Estimates for ideal, clean interfaces

[ML-predicted r2SCAN+rVV10] PtS2(0001) (P-3m1) grown on MoS2(0001) (P6_3/mmc): work of separation W_sep = 0.28 J m-2
[ML-predicted r2SCAN+rVV10] Ti(0001) (P6_3/mmc) grown on Fe(100) (Im-3m): work of separation W_sep = 5.13 J m-2
[ML-predicted r2SCAN+rVV10] Pd4S(001) (P-42_1c) grown on AgTcO4(001) (I4_1/a) (remark: this method failed a lab check: work of separation): work of separation W_sep = 1.31 J m-2
[ML-predicted r2SCAN+rVV10] Pm-3m CsPbBr3(100) on Amm2 BaTiO3(010): work of separation W_sep = 0.73 J m-2
[ML-predicted r2SCAN+rVV10] Zr5Te4(110) (I4/m) grown on CaP(10-10) (P-62m) (remark: this method failed a lab check: work of separation): work of separation W_sep = 1.58 J m-2
[ML-predicted r2SCAN+rVV10] AcH2(111) (Fm-3m) grown on Sr4As2O(101) (I4/mmm) (remark: this method failed a lab check: work of separation): work of separation W_sep = 0.76 J m-2
[ML-predicted r2SCAN+rVV10] MgSc2S4(110) (Fd-3m) grown on LaAlO3(10-14) (R-3c): work of separation W_sep = 1.55 J m-2
[ML-predicted r2SCAN+rVV10] PtGe2(010) (Pnnm) grown on NaScO2(10-14) (R-3m) (remark: this method failed a lab check: work of separation): work of separation W_sep = 0.55 J m-2
[ML-predicted r2SCAN+rVV10] Cmcm TiSi2(001) on C2/m MgMoO4(110) (remark: this method failed a lab check: work of separation): work of separation W_sep = 0.59 J m-2
[ML-predicted r2SCAN+rVV10] TbTe(100) (Fm-3m) grown on CuRhO2(01-12) (R-3m) (remark: this method failed a lab check: work of separation): work of separation W_sep = 2.1 J m-2
[ML-predicted r2SCAN+rVV10] PrMg2(111) (Fd-3m) grown on Zn(0001) (P6_3/mmc): work of separation W_sep = 1.98 J m-2
[ML-predicted r2SCAN+rVV10] Sr(111) on top of TiSi(001) (remark: this method has passed no lab check, and failed one on pairs that react): work of separation W_sep = 1.52 J m-2